## La5 Sn4 (001) surface (No. 12)
ML-RPBE results
E_ads(O) from RPBE: -2.37 eV

## Sr2Co(CO3)2Cl2 (R3)
ML-HSE06 results
high-frequency dielectric constant ε∞: 2.84

## Cu2 Ga1 In1 Te4 (No. 121)
ML-r2SCAN+rVV10 results
compression modulus: 55 GPa

## Ba1 O6 Te2 (No. 63)
ML-r²SCAN results
high-frequency dielectric constant ε∞ (r2SCAN): 4.25

## Cd1 Li2 S2 Si1 Te2 (No. 5)
ML-evGW0 results
predicted bandgap: 3.47 eV

## glassy Al2O3-MgO-TiO2 (molar ratio 40.8:42.3:16.9)
ML-r²SCAN results
remark: a learned potential made the glass
predicted gap with tail states: 3.36 eV

## Ag2 Cd1 S2 Se2 Si1 (No. 5), boron replacing silicon
an ML model of the study of a defect (r2SCAN, against HSE06's band edges) results
remark: further charges may be stable
ΔHf of the defect at EF = E_VBM + Eg/2 in its most favorable growth limit: 0.64 eV

## Br1 La3 O8 Si2 (No. 15), interstitial bromine (Br_i) diffusion, ion charge: -1, path: the easiest
ML-HSE06 on a learned potential's paths results
migration energy: 0.18 eV

## K1 O3 P1 (No. 2)
ML-r²SCAN results
CBM effective mass: 0.54 m_0

## N4 Ti1 Zn3 (No. 194)
ML-PBEsol results
shear modulus: 52 GPa

## Ba1 In1 Sn1 (No. 44)
ML-r²SCAN results
shear modulus: 21.9 GPa

## Bi3 Ca5 Sb3 Sr5 (No. 189)
ML-r2SCAN+rVV10 results
plasma frequency ωp: 0.50 eV